PdCoO2 (0001) on RuIn3 (100) by ML-r²SCAN+rVV10 (remark: this method failed a lab check) → work of separation per unit area 3.96 J m-2
molybdenum diboride (10-11) on germanium monosulfide (100) by ML-r²SCAN+rVV10 (remark: this method failed a lab check) → work of separation per unit area 1.74 J m-2
Ti3AlC (110) on SrNbO3 (010) by ML-r²SCAN+rVV10 (remark: this method failed a lab check) → work of separation per unit area 3.63 J m-2
PaAs2 (001) on magnesium oxide (100) by ML-r²SCAN+rVV10 (remark: this method failed a lab check) → work of separation per unit area 0.43 J m-2